compound	space group	theory	remark	result
Au (001) on a Ti2N (101) substrate	-	ML-r2SCAN+rVV10	this method failed a lab check	reversible work per unit area to separate the interface into two free surfaces 3.22 J m-2
amorphous La66S20Sc14 oxynitride with 28% N	-	ML-r²SCAN	a learned potential made the glass	predicted E_g (with band tails) 2.76 eV
amorphous Si86Ta9Ti5 oxide	-	an ML model of a learned potential	-	density 2.64 g/cm3
(130) orthorhombic Ni3HfO surface	Cmcm, no. 63	ML-RPBE	-	H adsorption energy (RPBE) -0.59 eV
amorphous Al2O3-doped ZrO2 (14.9 mol% Al2O3)	-	ML-r²SCAN	a learned potential made the glass	total dielectric constant (electronic + ionic) 20.1
monoclinic La3Cu2Sn4	C2/m, no. 12	ML-r²SCAN	-	bulk resistivity at room temperature 66 μΩ cm
triclinic Bi8IrSi7O28	P1, no. 1	ML-HSE06	-	predicted VBM–CBM gap 2.05 eV
MgAl2Te4	Pmm2	ML-r2SCAN+rVV10	-	ΔH_f -0.65 eV/atom